Approximate values from a learned model for materials that may not exist (not simulated directly).

[ML-r2SCAN meta-GGA] Sr3PdPt2 (Pnma): shear modulus = 22.8 GPa
[ML-r2SCAN meta-GGA] Na4CrCoRh2S8 (P63mc): shear modulus = 32.2 GPa
[ML-r2SCAN meta-GGA] Mg2LaSbO6 (R-3): shear modulus = 66 GPa
[ML-r2SCAN meta-GGA] MnIrRh6 (P4/mmm): shear modulus = 149 GPa
[ML-r2SCAN meta-GGA] CaCuZnAl (R3m): shear modulus = 34.0 GPa
[ML-r2SCAN meta-GGA] ScMnZn5 (P4/mmm): shear modulus = 42.3 GPa
[ML-r²SCAN+rVV10] K2NaGaSb2 (Fmm2): shear modulus = 12.3 GPa
[ML-r2SCAN meta-GGA] SrLaRu4 (F-43m): shear modulus = 20.7 GPa